Calculated results with some random noise added

polar orthorhombic HfO2, Si on Hf's site next to a vacancy of O
functional: approximate HSE06
transition level above valence band (-2/-3): 5.08 eV

wurtzite GaN, 1NN complex of As on the N sublattice with C on the N sublattice
functional: approximate HSE06
binding energy (positive if they attract) (As_N(+1) + C_N(+1) → As_N–C_N(+2)): 1.27 eV

α-quartz SiO2, C on O's site next to interstitial Li
functional: approximate HSE06
remark: the host may rearrange around C_O–Li_i(+3); C_O–Li_i(+3) may not be converged; C_O–Li_i(+1) is lower with its parts further apart
+3/+1 level below the conduction band minimum: 6.73 eV

A-type La2O3, single Y atom replacing La directly beside substitutional N on the O site
functional: approximate HSE06
remark: the host may rearrange around N_O–Y_La(+4); the host may rearrange around N_O–Y_La(+3)
ε(+4/+3) − E_V: 1.51 eV

zinc-blende InP, substitutional C on the P site next to a vacancy on the P sublattice
functional: approximate HSE06
remark: at or just beyond a band edge in HSE06
0/-2 transition level relative to the CBM (downward): 0.13 eV

zircon, ZrSiO4, Al on Si's site next to N on O's site
functional: approximate HSE06
ε(-1/-2) measured down from the conduction band edge: 3.51 eV

α-Al2O3, V_Al-H_i pair
functional: approximate HSE06
remark: v_Al can rearrange into a lower defect
binding energy (attraction positive) for v_Al(-1) + H_i(+1) → v_Al–H_i(0): 2.35 eV

bixbyite Y2O3, nearest-neighbor pair of a H atom at an interstitial site and Ca at an Y site
functional: approximate HSE06
ε(0/-2) referenced to the valence band edge: 4.18 eV

HfZrO4 (Pc), vacancy on the O site next to a V_Zr vacancy, an ordered alloy
functional: approximate HSE06
remark: v_O–v_Zr(-6) may not be converged; v_Zr can rearrange into a lower defect
complex binding energy, v_O(-2) + v_Zr(-4) → v_O–v_Zr(-6): -0.53 eV

4H-SiC (P63mc), S on C's site next to a vacancy of Si
functional: approximate HSE06
remark: S_C–v_Si can rearrange into a lower defect
energy of the +1/0 transition above the valence band top: 1.21 eV

hexagonal BN, N in place of one B atom
functional: approximate HSE06
thermodynamic +1/0 level above the valence band: 2.09 eV

silicon, Al on Si's site next to interstitial F
functional: approximate HSE06
binding energy at E_F = the valence band's top: 1.32 eV

orthorhombic Si2N2O, F on the O sublattice immediately neighbouring N occupying one O site
functional: approximate HSE06
complex binding energy with E_F at mid-gap: 0.85 eV

CuAu-I ordered InGaAs2, S on As's site next to a vacancy of In, an ordered alloy
functional: approximate HSE06
-1/-2 ionization level above the VBM: 0.56 eV

hafnon, HfSiO4, first-neighbour pair formed by Ti on the Hf sublattice and a single N atom replacing O
functional: approximate HSE06
0/-1 level, VBM-referenced: 2.43 eV

wurtzite AlN, Hf on Al's site next to a vacancy of N
functional: approximate HSE06
binding energy (attraction positive) for Hf_Al(0) + v_N(-1) → Hf_Al–v_N(-1): 2.91 eV